Estimated by a model fitted to DFT

α-Al2O3 (space group R-3c), As_{Al}-Mg_{Al} pair | ML-hybrid DFT (HSE06) | binding energy of the complex for Fermi energy at the valence band edge (isolated defects minus complex) 0.07 eV
hexagonal GeO2, Na at an interstitial site paired with vanadium at an interstitial site | surrogate hybrid DFT (HSE06) (remark: shallow levels aren't counted) | (+1/+2) thermodynamic transition level below the conduction band edge 2.06 eV
4H-CSi, vanadium dopant on a Si site paired with Na at an interstitial site | ML-predicted hybrid DFT (HSE06) (remark: shallow levels aren't counted) | (0/+1) thermodynamic transition level above the valence band edge 1.43 eV
2H-Se2W (space group P63/mmc), Re_{W}-Ti_{W} pair | surrogate hybrid DFT (HSE06) | binding energy of the complex for neutral defects (isolated defects minus complex) 1.35 eV
OZn, Ag_{Zn}-Y_{Zn} pair | estimated hybrid DFT (HSE06) | binding energy of the complex for Fermi energy at the valence band edge (isolated defects minus complex) -0.13 eV
Si, Si self-interstitial paired with vanadium at an interstitial site | ML-predicted hybrid DFT (HSE06) (remark: shallow levels aren't counted) | (-1/0) thermodynamic transition level above the valence band edge 1.1 eV
baddeleyite (O2Zr), V_{Zr}-F_{i} pair | ML-estimated hybrid DFT (HSE06) | binding energy of the complex for Fermi level at the host's own trapped hole's level (isolated defects minus complex) 0.25 eV
SeZn, diffusion of Zn-site Ti via Zn vacancies, neutral charge state | ML-estimated DFT (r2SCAN) | migration barrier 1.5 eV
zinc-blende InP (space group F-43m), As on In's site next to interstitial F | estimated hybrid DFT (HSE06) (remark: shallow levels aren't counted) | (0/+1) thermodynamic transition level above the valence band edge 1.02 eV
zircon-type O4SiZr, Sn_{i} diffusion, 4+ charge state | ML-hybrid DFT (HSE06) | migration barrier 1.26 eV
zinc-blende ZnS (space group F-43m), interstitial Be next to interstitial Li | estimated hybrid DFT (HSE06) | binding energy of the complex for neutral defects (isolated defects minus complex) 0.65 eV
GaInO4Zn (space group P2/m), Ta_{Zn}-Be_{i} pair, ordered alloy | ML-estimated hybrid DFT (HSE06) (remark: shallow levels aren't counted) | (+1/+2) thermodynamic transition level above the valence band edge 2.89 eV
GaN (space group P63mc), Ta migration by the vacancy mechanism, wurtzite, on Ga's site, paired with a vacancy of Ga, charge -2 | ML-DFT (r2SCAN) | migration barrier 2.53 eV
monoclinic HfO2 (space group P21/c), La_{Hf}-Cr_{i} pair | ML-estimated hybrid DFT (HSE06) (remark: shallow levels aren't counted) | (-1/0) thermodynamic transition level above the valence band edge 4 eV
2H-MoS2 (space group P63/mmc), Be_{Mo}-O_{S} pair | estimated hybrid DFT (HSE06) | binding energy of the complex for Be_{Mo}⁻¹ + O_{S}⁰ -> (Be_{Mo}-O_{S})⁻¹ (isolated defects minus complex) 0.35 eV
wurtzite BeO (space group P63mc), Zr on Be's site next to interstitial Cu | ML-hybrid DFT (HSE06) (remark: shallow levels aren't counted) | (-1/0) thermodynamic transition level above the valence band edge 7.3 eV
β-Ga2O3 (space group C2/m), Sb on Ga's site next to Sn on Ga's site | ML-predicted hybrid DFT (HSE06) | binding energy of the complex for Fermi level at the host's own trapped hole's level (isolated defects minus complex) -0.71 eV
C-type O3Sc2, F_{O}-Cl_{i} pair | ML-hybrid DFT (HSE06) | binding energy of the complex for F_{O}⁺¹ + Cl_{i}⁻¹ -> (F_{O}-Cl_{i})⁰ (isolated defects minus complex) 0.98 eV
α-CaF2, Mg_{Ca}-Ta_{Ca} pair | ML-predicted hybrid DFT (HSE06) (remark: shallow levels aren't counted) | (-2/-1) thermodynamic transition level above the valence band edge 8.96 eV
cubic AsB, O_{As}-S_{As} pair | ML-predicted hybrid DFT (HSE06) | binding energy of the complex for Fermi energy at mid-gap (isolated defects minus complex) 0.68 eV
anatase O2Ti, Ga_{O}-W_{Ti} pair | surrogate hybrid DFT (HSE06) | binding energy of the complex for Fermi level at the host's own trapped hole's level (isolated defects minus complex) -0.81 eV
α-quartz O2Si, Ga_{O}-H_{i} pair | ML-hybrid DFT (HSE06) (remark: shallow levels aren't counted) | (-2/0) thermodynamic transition level below the conduction band edge 0.86 eV
HfO4Zr (space group Pc), C_{Hf}-P_{Hf} pair, ordered alloy | estimated hybrid DFT (HSE06) (remark: shallow levels aren't counted) | (-7/-5) thermodynamic transition level above the valence band edge 5.51 eV
β-N4Si3 (space group P63/m), La_{Si}-Sb_{Si} pair | surrogate hybrid DFT (HSE06) | binding energy of the complex for La_{Si}⁻¹ + Sb_{Si}⁻¹ -> (La_{Si}-Sb_{Si})⁻² (isolated defects minus complex) -0.11 eV
AlN, Ge_{Al}-W_{Al} pair | ML-estimated hybrid DFT (HSE06) (remark: shallow levels aren't counted) | (-1/0) thermodynamic transition level above the valence band edge 4.44 eV
ZnTe (space group F-43m), C migration by the interstitial mechanism, zinc-blende, charge -1 | ML-predicted DFT (r2SCAN) | migration barrier 0.6 eV
c-BN, As_{N}-C_{N} pair | surrogate hybrid DFT (HSE06) | binding energy of the complex for As_{N}⁰ + C_{N}⁻¹ -> (As_{N}-C_{N})⁻¹ (isolated defects minus complex) -0.15 eV
HfSiO4 (space group I41/amd), N migration by the interstitial mechanism, zircon-type, charge +1 | surrogate DFT (r2SCAN) | migration barrier 1.83 eV
tungstenite (S2W) (space group P63/mmc), Te_{S}-Cl_{i} pair | ML-estimated hybrid DFT (HSE06) | binding energy of the complex for Te_{S}⁰ + Cl_{i}⁻¹ -> (Te_{S}-Cl_{i})⁻¹ (isolated defects minus complex) 0.06 eV
Si2N2O (space group Cmc21), F on O's site next to Te on N's site | ML-estimated hybrid DFT (HSE06) | binding energy of the complex for Fermi energy at mid-gap (isolated defects minus complex) 0.52 eV
CdTe, Cu_{i}-H_{i} pair | surrogate hybrid DFT (HSE06) | binding energy of the complex for neutral defects (isolated defects minus complex) 1.09 eV
tetragonal rutile O2Sn, I_{O}-Zn_{Sn} pair | ML-estimated hybrid DFT (HSE06) (remark: shallow levels aren't counted) | (+1/+3) thermodynamic transition level above the valence band edge 0.49 eV